Ca₄SnI₄ [C2/m]
functional: ML-r²SCAN+rVV10
hole effective mass mp*: 0.64 m_0

RbCdGdBr₆ [P312]
functional: ML-r²SCAN+rVV10
hole effective mass mp*: 6.0 m_0

Na₂ZnCl₄ [Pbam]
functional: ML-r2SCAN
hole effective mass mp*: 2.53 m_0

TlCaScBr₆ [P1]
functional: ML-r²SCAN+rVV10
hole effective mass mp*: 1.87 m_0

MgBi₃O₄Br₃ [I4mm]
functional: ML-r²SCAN+rVV10
hole effective mass mp*: 1.29 m_0

Ga₂Se₅ [P1̄]
functional: ML-r²SCAN+rVV10
hole effective mass mp*: 1.21 m_0

TlIn₃(BiO₃)₄ [C2/c]
functional: ML-r²SCAN+rVV10, averaged at 300 K
⟨mh*⟩: 3.7 m_0

ZnCu₄Bi₂S₆ [C2]
functional: ML-r2SCAN
hole effective mass mp*: 1.10 m_0

Tl₂SrO₄ [Pnma]
functional: ML-r2SCAN
hole effective mass mp*: 2.38 m_0

Li₂ZrO₃ [C2/c]
functional: ML-r2SCAN
hole effective mass mp*: 2.14 m_0

C₂₂H₃₄Cu₂I₂Ca₄S₄ [C2/m]
functional: ML-r²SCAN+rVV10
hole effective mass mp*: 9.3 m_0

Na₂MgGeS₄ [C2]
functional: ML-r²SCAN+rVV10
hole effective mass mp*: 1.57 m_0

LaAgGeTe3 [P21/m]
functional: ML-r²SCAN+rVV10
hole effective mass mp*: 0.64 m_0

RbCuTe [P6₃/mmc]
functional: ML-HSE06 with spin-orbit coupling where it matters, averaged at 300 K, over all directions
⟨mh*⟩ (HSE06): 0.33 m_0

RbK₃CdSb₂ [P6₃/mmc]
functional: ML-r²SCAN+rVV10
hole effective mass mp*: 1.89 m_0

CaCdI₄ [C2/m]
functional: ML-r²SCAN+rVV10
hole effective mass mp*: 1.21 m_0

BaTi₂Zn₂Pb₃O₁₁ [Imm2]
functional: ML-r2SCAN
hole effective mass mp*: 1.52 m_0

GaSnSbO₆ [P4₂nm]
functional: ML-r2SCAN
hole effective mass mp*: 1.57 m_0

HgV₂(P₂O₇)₂ [P1̄]
functional: ML-r²SCAN+U
hole effective mass mp*: 8.2 m_0

SbSAt [P-3m1]
functional: ML-r²SCAN+rVV10
hole effective mass mp*: 0.68 m_0

Na3Rb4KF8 [R-3m]
functional: ML-r2SCAN
hole effective mass mp*: 6.2 m_0

C₅H₁₅NO₇P₂ [P1̄]
functional: ML-r²SCAN+rVV10
hole effective mass mp*: 13.5 m_0

Na2RbPaTe4 [P2/m]
functional: ML-r²SCAN+rVV10
hole effective mass mp*: 1.33 m_0

ArZn₂Ir₄Cl₈ [Fd3̄m]
functional: ML-r²SCAN+rVV10
hole effective mass mp*: 6.1 m_0